Estimates, from a fitted model

Columns: ML-estimated T_m [K]; ML-estimated Debye temperature [K]; ML-estimated incompressibility [GPa]; ML-estimated formation enthalpy per atom [eV per atom]; ML-estimated mean atomic volume [Å³ per atom]
Sm3Nb3Si2O16, 1923 467 146 -3.3 12.46
TaAg2, 1512 252 148 0.19 16.93
RbNb4Si4Os6, 2234 295 167 -0.40 16.61
KS6, 464 193 11.9 -0.37 25.9
Mg7Si (Fm-3m), 886 400 43.1 -0.08 21.7
Bi3O2F5, 977 240 63 -2.1 14.80
Ca0.65Sr0.35F2 (Fm-3m, #225), 1576 441 75 -4.2 14.61
NbTi2, 1776 233 123 -0.03 17.62
Tl6As4MoTe6, 744 127 26.0 -0.17 29.8
Ir2Au, 1942 286 276 0.22 15.05
SnTe3O3F10, 615 211 21.3 -2.0 15.47
Si0.32B0.68, 1834 1022 164 -0.10 10.50
Li3Ge2As3Se8, 763 211 27.6 -0.55 23.3
Mn4SbAsO, 1283 266 62 -0.65 16.39
LaCu4Au, 1325 249 108 -0.28 16.15
PrRb3Br6, 975 126 13.2 -2.1 40.1